formula & functional & remark & result \\
\hline
junction between Pb$_{0.5}$Ba$_{0.5}$ZrO$_3$ and Pb$_{0.5}$Sr$_{0.5}$HfO$_3$ grown on Ba$_{0.5}$Pb$_{0.5}$ZrO$_3$(001) & an ML model of a dielectric-dependent hybrid with spin–orbit coupling & this method failed a lab check & conduction band offset ΔE$_c$ (positive if lower in Ba$_{0.5}$Pb$_{0.5}$ZrO$_3$) 0.11 eV \\
ZrS$_3$ monolayer/NbS$_2$ interface & ML-r²SCAN+rVV10 with HSE06 band edges & this method failed a lab check & barrier height Φ$_{Bn}$ 1.46 eV \\